These calculated values have been blurred a little, so none is exact

We ran approximate HSE06 on the K_Sn-Y_Sn pair in litharge-type SnO and found that its pair binding energy for a Fermi level at mid-gap is 0.2 eV. When substitutional Ti on the Si sublattice next to interstitial C in 4H-SiC in P63mc is calculated with approximate HSE06, the pair binding energy at total charge +2 is 1.24 eV. We ran approximate HSE06 on the nearest-neighbour pair of Si at a site normally held by Ga and N substituting for P in zinc-blende GaP in F-43m and found that its energy released by the reaction N_P(0) + Si_Ga(+1) → N_P–Si_Ga(+1) is 0.16 eV. We ran approximate HSE06 on F on O's site next to N on O's site in cubic Sc2O3 in Ia-3 (remark: the host may rearrange around F_O–N_O(+5)) and found that its complex binding energy for total charge +5 is -1.24 eV. When B in place of one Mg atom paired with an extra, interstitial H atom in MgO in Fm-3m is calculated with approximate HSE06, the fixed-charge binding energy (q = +2) is 0.76 eV. We ran approximate HSE06 on an oxygen vacancy next to a missing zinc atom in wurtzite ZnO in P63mc and found that its fixed-charge binding energy for v_O(+2) + v_Zn(0) → v_O–v_Zn(+2) is 1.48 eV. We ran approximate HSE06 on a Si_Ge substitution beside a nitrogen atom occupying an oxygen site in rutile GeO2 and found that its binding energy (Fermi level at the conduction band's bottom) is -0.01 eV. We ran approximate HSE06 on Si occupying one Al site paired with substitutional Hf on the Al site at nearest-neighbour distance in wurtzite AlN in P63mc and found that its complex binding energy with E_F at mid-gap is -0.17 eV. We ran approximate HSE06 on La on Hf's site next to Ta on Hf's site in polar orthorhombic HfO2 and found that its binding energy (attraction positive) for La_Hf(0) + Ta_Hf(+1) → La_Hf–Ta_Hf(+1) is 0.54 eV. When Sn at a site normally held by In and the Cd-on-In substitution on neighbouring sites in zinc-blende InP is calculated with approximate HSE06, the energy gain upon Cd_In(-1) + Sn_In(+1) → Cd_In–Sn_In(0) is 0.54 eV. When N on Si's site next to interstitial O in diamond cubic Si is calculated with approximate HSE06, the Fermi-level-dependent binding energy at the conduction band's bottom is 0.72 eV. When a complex of a Mo atom occupying an In site and a N atom occupying an O site in bixbyite In2O3 in Ia-3 is calculated with approximate HSE06 (remark: the host may rearrange around Mo_In–N_O(+7); Mo_In–N_O(+7) may not be converged), the association energy for Mo_In(+3) + N_O(+4) → Mo_In–N_O(+7) is -3.38 eV.